crystal & symmetry & case & theory & remark & result \\
\hline
Al with Au in solid solution (650 K) & - & - & ML-r2SCAN meta-GGA & - & grain boundary segregation free energy -0.44 eV \\
In$_3$Ra$_6$TeS$_8$ & P$\bar{1}$, no. 2 & - & ML-r²SCAN+rVV10 & without LO-TO splitting & highest phonon wavenumber at q = 0 (without LO–TO splitting) 310 cm⁻¹ \\
cubic Co$_3$O$_4$(100)/tetragonal SnO$_2$(100) heterojunction & - & - & ML-r²SCAN+rVV10 with HSE06 band edges & - & valence band offset of Co$_3$O$_4$ with respect to SnO$_2$ 1.28 eV \\
YLaO$_3$ & Pnma, no. 62 & O vacancy (V$_{\mathrm{O}}$) diffusion, ion charge: -2, path: the easiest & ML-r²SCAN on a learned potential's paths & - & migration barrier 0.48 eV \\